{"compound": "MgHf2GaAl8", "space_group": "Pmmm", "method": "ML-DFT-r2SCAN", "E_form [eV atom⁻¹]": -0.27}
{"compound": "SrYZr8C3P7", "space_group": "No. 10", "method": "ML-DFT-PBEsol", "E_form [eV atom⁻¹]": -1.21}
{"compound": "Cr2ZnAs", "space_group": "No. 225", "method": "ML-DFT-r2SCAN", "E_form [eV atom⁻¹]": 0.01}
{"compound": "Ba2RuOs3", "space_group": "No. 194", "method": "ML-DFT-r2SCAN", "E_form [eV atom⁻¹]": 0.26}
{"compound": "Ni3Sn4Bi2Pd5", "space_group": "No. 193", "method": "ML-DFT-r2SCAN", "E_form [eV atom⁻¹]": -0.28}
{"compound": "CsBa4AuS4", "space_group": "I4/mmm", "method": "ML-DFT-r2SCAN", "E_form [eV atom⁻¹]": -1.97}
{"compound": "NbMnAs", "space_group": "No. 189", "method": "ML-DFT-r2SCAN", "E_form [eV atom⁻¹]": -0.52}
{"compound": "ReAsPH8I6", "space_group": "No. 69", "method": "ML-r2SCAN+rVV10", "E_form [eV atom⁻¹]": -0.13}
{"compound": "Ca3CuNiBr2O4", "space_group": "No. 15", "method": "ML-r2SCAN+rVV10", "E_form [eV atom⁻¹]": -2.19}
{"compound": "LaVN", "space_group": "No. 119", "method": "ML-DFT-r2SCAN", "E_form [eV atom⁻¹]": -1.00}
{"compound": "KCu2GeSe4", "space_group": "No. 121", "method": "ML-r2SCAN+rVV10", "E_form [eV atom⁻¹]": -0.50}
{"compound": "ScFeCo28Ni2", "space_group": "No. 111", "method": "ML-DFT-r2SCAN", "E_form [eV atom⁻¹]": 0.00}
{"compound": "Ni4Al3Si", "space_group": "No. 4", "method": "ML-DFT-r2SCAN", "E_form [eV atom⁻¹]": -0.60}
{"compound": "Mg2Ir3Al", "space_group": "No. 164", "method": "ML-DFT-r2SCAN", "E_form [eV atom⁻¹]": -0.60}
{"compound": "TaCrB8O5", "space_group": "I422", "method": "ML-DFT-r2SCAN", "E_form [eV atom⁻¹]": -1.33}
{"compound": "YSc6Ge6", "space_group": "No. 38", "method": "ML-DFT-r2SCAN", "E_form [eV atom⁻¹]": -0.91}